Machine-learning estimates, not calculations

A Cu–H defect pair (Cuᵢ–Hᵢ) in C in Fd-3m was studied in estimated HSE (remark: shallow levels aren't counted), where its transition level above valence band (0/-1) equals 5.29 eV.
A Co–Sn defect pair (Co_Si–Sn_Si) in zinc-blende Si₀.₅Ge₀.₅ (an ordered alloy) was studied in ML-predicted HSE (remark: shallow levels aren't counted), where its transition level above valence band (0/-1) equals 0.46 eV.
A vacancy–Cl defect pair (V_N–Clᵢ) in w-AlN was studied in ML-estimated HSE (remark: shallow levels aren't counted), where its transition level above valence band (+2/+1) equals 2.2 eV.
Within ML-estimated HSE, an Al–K defect pair (Al_Si–Kᵢ) in beta-Si₃N₄ (remark: shallow levels aren't counted) is found to have a transition level above valence band (+1/0) of 0.11 eV.
A La–Mo defect pair (La_Ce–Mo_Ce) in ceria (CeO₂) in Fm-3m was studied in ML-estimated HSE (remark: shallow levels aren't counted), where its transition level above valence band (+1/0) equals 2.65 eV.
A defect pair of a Be interstitial defect and a vanadium interstitial defect in sinoite (Si₂N₂O) was studied in ML-HSE (remark: shallow levels aren't counted), where its transition level above valence band (0/-1) equals 5.32 eV.
Within ML-HSE, a Se–Ti defect pair (Se_O–Ti_Ge) in alpha-quartz GeO₂ in P3₁21 (remark: shallow levels aren't counted) is found to have a transition level above valence band (+3/+2) of 0.55 eV.
A Hf–Lu defect pair (Hf_Al–Lu_Al) in α-Al₂O₃ in R-3c was studied in estimated HSE (remark: shallow levels aren't counted), where its transition level above valence band (0/-1) equals 7.02 eV.